{"compound": "Pb(111) on TeO2(101) (paratellurite structure)", "method": "ML-r2SCAN+rVV10 with HSE06 band edges", "Schottky barrier to the conduction band [eV]": 1.38}
{"compound": "Cu (001) coating on SiO₂ (111) (α-cristobalite type)", "method": "ML-r2SCAN+rVV10 with HSE06 band edges", "Schottky barrier to the conduction band [eV]": 4.51}
{"compound": "RuAl (110) coating on Ga₂O₃ (010) (β-gallia type)", "method": "ML-r2SCAN+rVV10 with HSE06 band edges", "Schottky barrier to the conduction band [eV]": 0.81}
{"compound": "Ni (001) coating on rock salt-type NaCl (001)", "method": "ML-r2SCAN+rVV10 with HSE06 band edges", "Schottky barrier to the conduction band [eV]": 2.39}
{"compound": "Ta (110) coating on Si₃N₄ (0001) (β-silicon nitride type)", "method": "ML-r2SCAN+rVV10 with HSE06 band edges", "Schottky barrier to the conduction band [eV]": 3.46}
{"compound": "Ir (001) coating on rock salt-type BaO (001)", "method": "ML-r2SCAN+rVV10 with HSE06 band edges", "Schottky barrier to the conduction band [eV]": 1.61}
{"compound": "Pb (111) coating on Sr-ended orthorhombic perovskite-type SrSnO₃ (010)", "method": "ML-r2SCAN+rVV10 with HSE06 band edges", "Schottky barrier to the conduction band [eV]": 0.58}
{"compound": "Ir (111) coating on B-type pentoxide-type Nb₂O₅ (100)", "method": "ML-r2SCAN+rVV10 with HSE06 band edges", "Schottky barrier to the conduction band [eV]": 0.80}